Neural-network predictions for possibly hypothetical materials (not simulated directly):

When 1L BiOBr contacted by PdBi2 is calculated with ML-r2SCAN+rVV10 with HSE06 band edges (remark: this method failed a lab check), the Ec − EF at the interface is -0.44 eV.

When monolayer α-In2Se3 (tetrahedral In down) on NiSi2(110) is calculated with ML-r2SCAN+rVV10 with HSE06 band edges (remark: this method failed a lab check), the Ec − EF at the interface is 0.57 eV.

We ran ML-r2SCAN+rVV10 with HSE06 band edges on 1L SnO contacted by As(01-12) (remark: this method failed a lab check) and found that its Ec − EF at the interface is 2.11 eV.

We ran ML-r2SCAN+rVV10 with HSE06 band edges on monolayer WSSe (Se side down) on Mo(110) (remark: this method failed a lab check) and found that its Ec − EF at the interface is 0.89 eV.

When 1L α-In2Se3 (tetrahedral In down) contacted by TaN(110) is calculated with ML-r2SCAN+rVV10 with HSE06 band edges (remark: this method failed a lab check), the Ec − EF at the interface is 0.47 eV.

We ran ML-r2SCAN+rVV10 with HSE06 band edges on 1L BiOI contacted by Ag(100) (remark: this method failed a lab check) and found that its Ec − EF at the interface is -0.57 eV.

We ran ML-r2SCAN+rVV10 with HSE06 band edges on 1L PdSe2 contacted by RuAl(110) (remark: this method failed a lab check) and found that its Ec − EF at the interface is 1.00 eV.

When monolayer GeSe on TiTe2 is calculated with ML-r2SCAN+rVV10 with HSE06 band edges (remark: this method failed a lab check), the Ec − EF at the interface is 1.62 eV.